NdSrSbO (P21/c, No. 14)
functional: ML-r2SCAN meta-GGA
lattice contribution to the static dielectric constant: 10.2

Ga2Te3 (Pnma, No. 62)
functional: ML-HSE06+D3
bandgap calculated with spin–orbit coupling (SOC): 1.13 eV

Li3FeI6 (Pna21, No. 33)
functional: ML-HSE06 hybrid DFT
estimated direct band gap: 2.15 eV

LiTeO4 (C2/m, No. 12)
functional: ML-r2SCAN meta-GGA
C66: 29.9 GPa

YMn7O12 (Cm)
functional: ML-r2SCAN+U
volume dependence of the magnetic moment, ∂ln m/∂ln V: 0.24

Ti2NbGa2Ge2Ir4 (C2/m)
functional: ML-r2SCAN meta-GGA
remark: probably metallic, and in good metals electrons carry most of the heat
minimum phonon thermal conductivity: 0.90 W/mK

SrMnF5 (C2/c, No. 15)
functional: ML-r2SCAN+U
Weiss constant θ: -44 K

La2As4P3Ir2Au (P-6m2, No. 187)
functional: ML-r2SCAN+rVV10
absorption cross section per unit volume of a small sphere in water from 400 to 700 nm: 8.97 μm²/μm³